Output of a DFT surrogate for materials that may not exist.

a-Si22.2Y10.3In8.7O30.6N28.2 by ML-r2SCAN+rVV10 (remark: a learned potential made the glass) → Young's modulus 128 GPa
single-layer palladium diselenide/vanadium nitride (100) interface by ML-r2SCAN+rVV10 with HSE06 band edges (remark: this method failed a lab check) → ΦBn 0.55 eV
a-Hf24.9Sr17.3O38.7N19 by ML-r2SCAN with HSE06's shift (remark: a learned potential made the glass; this method failed a lab check) → estimated optical band gap Eg from the Tauc plot 3.53 eV
magnesium sulfide (100) deposited on barium disilicate (100) by ML-r2SCAN+rVV10 (remark: this method failed a lab check) → work of interfacial separation 0.33 J/m²
CuPa8S17 (C2/m, no. 12) by ML-HSE06 → estimated band-gap energy 0.13 eV
crystalline Mo3ReC4 on a-ZrO2 by ML-r2SCAN (remark: a learned potential made the glass; this method failed a lab check) → effective metal work function 4.22 eV
Ge2LaSc2Th (P4/mmm, no. 123) by ML-r2SCAN → shear modulus G 46.1 GPa
CaGdN3Zn2 (P4/mmm, no. 123), neutral missing Gd atom (v_{Gd}), Gd-rich limit by ML-r2SCAN → defect formation enthalpy ΔHf 7.71 eV
CdSiF6 (R-3), Si and Cd on each other's sites, charge: 0 by ML-r2SCAN+U → formation energy of a pair of neighbouring anti-site defects 4.52 eV
In0.25Ga0.75As0.25Sb0.75/Al0.25Ga0.75Sb on AlAs0.125Sb0.875(001) by ML-HSE06 + SOC (remark: this method failed a lab check) → CBM of Al0.25Ga0.75Sb relative to In0.25Ga0.75As0.25Sb0.75 0.56 eV
sodium tantalate/potassium niobate interface, (001) orientation, at the in-plane lattice constant of SrHf0.25Ti0.75O3 by an ML model of a dielectric-dependent hybrid + SOC (remark: this method failed a lab check) → VBM of NaTaO3 relative to KNbO3 -0.26 eV
a-Nb10.8La8Te7Ta6.1O68.2 by ML-r2SCAN+rVV10 (remark: a learned potential made the glass) → per-atom formation energy -2.79 eV atom⁻¹
Sr4CoTaO8 (P-1) by ML-r2SCAN → shear modulus G 73 GPa
Fe2Au5 (I4/mmm), (103) surface by ML-r2SCAN → WF 4.81 eV
NiO6SSr2 (C2, no. 5) by ML-r2SCAN+U → average electron effective mass 4.6 m_e
a-Si30.6Al6.3O48N15.1 by ML-r2SCAN (remark: a learned potential made the glass) → ΔE_form -2.41 eV atom⁻¹